Li2 Te3 Ti1 (C2/m)
functional: ML-r²SCAN
splitting between the lowest and second-lowest conduction bands: 0.05 eV

Cs1 I2 O6 Tl1 (P2_1/m)
functional: ML-r²SCAN
splitting between the lowest and second-lowest conduction bands: 0.09 eV

Hg4 O7 V2 (Pnma)
functional: ML-r²SCAN
splitting between the lowest and second-lowest conduction bands: 0.05 eV

O8 Rb1 Sb2 Ta1 (C2/c)
functional: ML-r²SCAN
splitting between the lowest and second-lowest conduction bands: 0.68 eV

Ba1 Li1 Pr1 S2 Te1 (Cmcm)
functional: ML-r²SCAN
splitting between the lowest and second-lowest conduction bands: 0.43 eV

F1 In1 K2 O2 (Pmmn)
functional: ML-r²SCAN
splitting between the lowest and second-lowest conduction bands: 2.04 eV

Bi6 Nb3 O18 Sc1 (P1)
functional: ML-r²SCAN
splitting between the lowest and second-lowest conduction bands: 0.19 eV

Ca2 Mo1 O7 Se1 (P2_1)
functional: ML-r²SCAN
splitting between the lowest and second-lowest conduction bands: 0.00 eV

Al2 As1 P1 (I-42d)
functional: ML-r2SCAN+rVV10
splitting between the lowest and second-lowest conduction bands: 0.16 eV

N1 Sb1 Sr2 Zn1 (Cmc2_1)
functional: ML-r2SCAN+rVV10
splitting between the lowest and second-lowest conduction bands: 0.23 eV

Al1 B1 Ba1 O4 (P2_1/c)
functional: ML-r²SCAN
splitting between the lowest and second-lowest conduction bands: 0.74 eV

Cu1 S5 Ta1 Zr1 (Cmc2_1)
functional: ML-r²SCAN
splitting between the lowest and second-lowest conduction bands: 0.09 eV